Machine-learning estimates, not calculations

With ML-r2SCAN+rVV10, we obtain for an AgMg (110)/ZnO (11−20) stack (remark: this method failed a lab check: a work of adhesion's change between two substrates) an interface separation energy of 1.69 J/m^2.
With ML-r2SCAN+rVV10, we obtain for a CuAu (101)/C49-structured TiSi2 (111) stack (remark: this method has passed no lab check, and failed one on pairs that react) an interface separation energy of 2.38 J/m^2.
With ML-r2SCAN+rVV10, we obtain for cubic ScRh3 (100) on a cubic Au (100) substrate a work of separation per unit area of 3.52 J/m^2.
With ML-r2SCAN+rVV10, we obtain for hexagonal Hf5Si3 (0001) on an orthorhombic LaRh (010) substrate a work of separation per unit area of 2.31 J/m^2.
Calculations on tetragonal MoB (001) on a hexagonal Ti5Si3 (10-10) substrate with ML-r2SCAN+rVV10 yield a work of separation per unit area of 4.63 J/m^2.
Calculations on tetragonal YSi2 (101) on a tetragonal SnO2 (100) substrate with ML-r2SCAN+rVV10 (remark: this method failed a lab check: work of separation) yield a work of separation per unit area of 2.68 J/m^2.
Calculations on a Ni (111)/Zr-terminated ZrB2 (0001) stack with ML-r2SCAN+rVV10 (remark: this method has passed no lab check, and failed one on pairs that react) yield an interface separation energy of 5.05 J/m^2.
With ML-r2SCAN+rVV10, we obtain for I41/a CaWO4(112) on R-3m Bi2Te3(0001) a work of separation per unit area of 0.28 J/m^2.
Calculations on Fm-3m GeTe(110) on F-43m ZnTe(100) with ML-r2SCAN+rVV10 yield a work of separation per unit area of 0.41 J/m^2.
With ML-r2SCAN+rVV10, we obtain for cubic BaSnO3 (100) on a rhombohedral KYS2 (0001) substrate a work of separation per unit area of 0.73 J/m^2.
With ML-r2SCAN+rVV10, we obtain for P-3m1 TiTe2(0001) on F-43m InSb(100) (remark: this method failed a lab check: work of separation) a work of separation per unit area of 0.32 J/m^2.
With ML-r2SCAN+rVV10, we obtain for orthorhombic IrSi (010) on a cubic LaCd (111) substrate a work of separation per unit area of 3.23 J/m^2.
With ML-r2SCAN+rVV10, we obtain for tetragonal HfH2 (112) on a monoclinic Ta2O5 (100) substrate (remark: this method failed a lab check: work of separation) a work of separation per unit area of 1.95 J/m^2.
Calculations on orthorhombic YGe3 (010) on a cubic LaPt2 (111) substrate with ML-r2SCAN+rVV10 yield a work of separation per unit area of 2.82 J/m^2.
Calculations on hexagonal NiSb (10-10) on a cubic Cu3Au (100) substrate with ML-r2SCAN+rVV10 yield a work of separation per unit area of 2.13 J/m^2.
With ML-r2SCAN+rVV10, we obtain for cubic TiC (100) on a tetragonal ZrSiS (001) substrate a work of separation per unit area of 0.53 J/m^2.
Calculations on an In (101)/Ta-terminated Ta2N (10−11) stack with ML-r2SCAN+rVV10 (remark: this method has passed no lab check, and failed one on pairs that react) yield an interface separation energy of 3.11 J/m^2.
Calculations on hexagonal Ti2AlN (0001) on a hexagonal Zr5Si3 (0001) substrate with ML-r2SCAN+rVV10 yield a work of separation per unit area of 4.23 J/m^2.
Calculations on P42/mnm TaO2(100) on P63/mmc LiNbO2(0001) with ML-r2SCAN+rVV10 (remark: this method failed a lab check: work of separation) yield a work of separation per unit area of 1.15 J/m^2.
Calculations on P21/m HfTe3(001) on I4/mcm Ta2Ni(101) with ML-r2SCAN+rVV10 yield a work of separation per unit area of 2.68 J/m^2.
Calculations on a Pb (111)/Ga-terminated Ti2GaC (0001) stack with ML-r2SCAN+rVV10 (remark: this method has passed no lab check, and failed one on pairs that react) yield an interface separation energy of 1.29 J/m^2.
With ML-r2SCAN+rVV10, we obtain for cubic CsBr (110) on a hexagonal K3Sb (0001) substrate a work of separation per unit area of 0.25 J/m^2.
With ML-r2SCAN+rVV10, we obtain for a TiAl (101)/corundum-structured In2O3 (11−20) stack (remark: this method failed a lab check: a work of adhesion's change between two substrates) an interface separation energy of 3.26 J/m^2.
With ML-r2SCAN+rVV10, we obtain for cubic La (110) on a cubic Na (110) substrate a work of separation per unit area of 0.85 J/m^2.